Machine-learning estimates for possibly hypothetical materials (not first-principles results)

Calculations on tetragonal CrO2(100) grown on NaCl-type NdSb(100) with ML-r2SCAN+rVV10 (remark: this method failed a lab check) yield a work of separation of 1.94 J/m².
With ML-r2SCAN+rVV10, we obtain for cubic RbCaF3(100) grown on cubic BaSnO3(100), coincidence cell 4 (remark: this method failed a lab check) a work of separation of 1.71 J/m².
Calculations on monoclinic Pt6Si5(001) grown on tetragonal BaCu2O2(112) with ML-r2SCAN+rVV10 (remark: this method failed a lab check) yield a work of separation of 2.33 J/m².
With ML-r2SCAN+rVV10, we obtain for Fm-3m NaI(100) on P63mc BeO(11-20) (remark: this method failed a lab check) a work of separation of 0.28 J/m².
Calculations on zircon-type TaBO4(110) grown on hexagonal WSe2(0001), coincidence cell 2 with ML-r2SCAN+rVV10 (remark: this method failed a lab check) yield a work of separation of 0.27 J/m².
With ML-r2SCAN+rVV10, we obtain for tetragonal Cu2ZnSnSe4(100) grown on tetragonal SnF4(001) (remark: this method failed a lab check) a work of separation of 0.29 J/m².
With ML-r2SCAN+rVV10, we obtain for hexagonal Ta5N6(0001) grown on orthorhombic PbCl2(001) (remark: this method failed a lab check) a work of separation of 1.42 J/m².
With ML-r2SCAN+rVV10, we obtain for half-Heusler ZrCoBi(110) grown on tetragonal Ba2ZrO4(110) (remark: this method failed a lab check) a work of separation of 1.69 J/m².
With ML-r2SCAN+rVV10, we obtain for antiperovskite K3OI(100) grown on monoclinic Bi2Se3O10(11-1) (remark: this method failed a lab check) a work of separation of 1.30 J/m².
Calculations on cubic ZrIr3(110) grown on cubic NbC(100) with ML-r2SCAN+rVV10 (remark: this method failed a lab check) yield a work of separation of 3.68 J/m².
With ML-r2SCAN+rVV10, we obtain for trigonal La2O2S(01-11) grown on orthorhombic antiperovskite Ba3GeO(010) (remark: this method failed a lab check) a work of separation of 0.70 J/m².
With ML-r2SCAN+rVV10, we obtain for perovskite GdGaO3(001) grown on cubic AlP(110) (remark: this method failed a lab check) a work of separation of 2.08 J/m².
With ML-r2SCAN+rVV10, we obtain for hexagonal BN(0001) grown on hexagonal Cr2AlC(0001) (remark: this method failed a lab check) a work of separation of 1.18 J/m².
With ML-r2SCAN+rVV10, we obtain for Pnma YF3(010) on P4/nmm BaHI(001) (remark: this method failed a lab check) a work of separation of 0.25 J/m².
With ML-r2SCAN+rVV10, we obtain for tetragonal CuAl2(110) grown on tetragonal PrOI(001) (remark: this method failed a lab check) a work of separation of 0.24 J/m².
With ML-r2SCAN+rVV10, we obtain for tetragonal ZnF2(101) grown on orthorhombic Pd3S(110), coincidence cell 3 (remark: this method failed a lab check) a work of separation of 0.85 J/m².
With ML-r2SCAN+rVV10, we obtain for R-3m KLaO2(0001) on P42/mnm SnO2(100) (remark: this method failed a lab check) a work of separation of 0.51 J/m².
With ML-r2SCAN+rVV10, we obtain for cubic TmAu(100) grown on orthorhombic Ag2SiO3(011) (remark: this method failed a lab check) a work of separation of 3.92 J/m².
With ML-r2SCAN+rVV10, we obtain for cubic La(110) grown on α-Zn2SiO4(21-31) (remark: this method failed a lab check) a work of separation of 2.80 J/m².
Calculations on hexagonal AcCl3(10-10) grown on orthorhombic LaOS(110) with ML-r2SCAN+rVV10 (remark: this method failed a lab check) yield a work of separation of 0.56 J/m².
Calculations on pyrite-type CuS2(100) grown on cubic TiN(100) with ML-r2SCAN+rVV10 (remark: this method failed a lab check) yield a work of separation of 1.36 J/m².
With ML-r2SCAN+rVV10, we obtain for cubic Ge(110) grown on trigonal SnSe2(0001) (remark: this method failed a lab check) a work of separation of 0.83 J/m².
With ML-r2SCAN+rVV10, we obtain for orthorhombic Cu2GeTe3(010) grown on orthorhombic YFeO3(110) (remark: this method failed a lab check) a work of separation of 0.62 J/m².
Calculations on γ′-Cu3Al(100) grown on cubic AlAs(110) with ML-r2SCAN+rVV10 (remark: this method failed a lab check) yield a work of separation of 1.39 J/m².
Calculations on fcc Au(111) grown on cubic AlP(110) with ML-r2SCAN+rVV10 (remark: this method failed a lab check) yield a work of separation of 1.38 J/m².
With ML-r2SCAN+rVV10, we obtain for tetragonal TiAl(101) grown on pyrochlore Gd2Sn2O7(110) (remark: this method failed a lab check) a work of separation of 2.16 J/m².
Calculations on cubic ScAs(100) grown on cubic ScN(100) with ML-r2SCAN+rVV10 (remark: this method failed a lab check) yield a work of separation of 0.83 J/m².
With ML-r2SCAN+rVV10, we obtain for tetragonal SnO(001) grown on tetragonal CuGaS2(103) (remark: this method failed a lab check) a work of separation of 0.59 J/m².
With ML-r2SCAN+rVV10, we obtain for M'-GdTaO4(11-1) grown on hexagonal CdSe(10-10) [4H polytype] (remark: this method failed a lab check) a work of separation of 0.54 J/m².
Calculations on cubic BaF2(111) grown on cubic CsH(100) with ML-r2SCAN+rVV10 (remark: this method failed a lab check) yield a work of separation of 0.30 J/m².
Calculations on Cmcm InBr(010) on Fd-3m Si(100), fit 3 with ML-r2SCAN+rVV10 (remark: this method failed a lab check) yield a work of separation of 0.87 J/m².
With ML-r2SCAN+rVV10, we obtain for trigonal Ti2O(10-10) grown on orthorhombic Sb2Se3(100) (remark: this method failed a lab check) a work of separation of 3.30 J/m².